Formula	Symmetry	Theory	Remark	Result
crystalline ZrC/HfSiO4 interface, interfacial oxygen 4.5 nm⁻²	-	ML-DFT-r2SCAN	a learned potential made the glass; this method failed a lab check	effective work function (EWF) 3.8 eV
Fe5Ra9Ge16O47	No. 5	ML-r²SCAN+U	-	m_h* 43 m₀
Pb(111) on YPO4(100) (zircon structure)	-	ML-r²SCAN+rVV10 with HSE06 band edges	-	electron Schottky barrier 3.3 eV
Ga3S4(1 1 1) slab	No. 227	ML-r²SCAN+rVV10	-	surface formation energy 0.2 J/m2